## orthorhombic HgGa12Cs4Sb6P5 (Pna21)
ML-DFT-r2SCAN results
low-frequency dielectric constant: 17